Calculated results with some random noise added

approximate HSE06 gives F on O's site next to Y on Ge's site in α-quartz GeO2 (space group P3121) a charge-state transition level (0/1+) referenced to the VBM of 1.66 eV.

approximate HSE06 gives substitutional Mn on the Ga site next to substitutional O on the N site in wurtzite GaN (space group P6₃mc) a charge-state transition level (0/1+) referenced to the VBM of 1.48 eV.

approximate HSE06 predicts that substitutional F on the O site next to substitutional Zr on the Sc site in cubic Sc₂O₃ (space group Ia3̄) has a binding energy of the complex (positive if bound) for neutral defects of 1.1 eV.

approximate HSE06 predicts that In migration by the vacancy mechanism in Al2O3 (space group R-3c) (corundum, on Al's site, paired with a vacancy of Al, charge -3) has a barrier to long-range migration in three dimensions of 3.04 eV.

approximate HSE06 gives substitutional N on the O site next to substitutional Sn on the Ga site in β-Ga₂O₃ (space group C2/m) a binding energy of the complex (positive if bound) for (N_O–Sn_Ga)•• formed from N_O• + Sn_Ga• of -0.6 eV.

approximate HSE06 predicts that a Si antisite on the C site next to an interstitial H atom in 4H-SiC (space group P6₃mc) has a binding energy of the complex (positive if bound) for (Si_C–Hᵢ)• formed from Si_C× + Hᵢ• of 0.19 eV.

approximate r2SCAN gives interstitial Zn diffusion in tetragonal InGaAs₂ (space group P4̄m2) (ordered zinc-blende, q=+2) a 2D migration barrier in the (0 0 1) plane of 0.79 eV.

approximate HSE06 gives substitutional Y on the Hf site next to substitutional Y on the Hf site in o-HfO₂ (space group Pca2₁) a charge-state transition level (2-/0) under the CBM of 5.11 eV.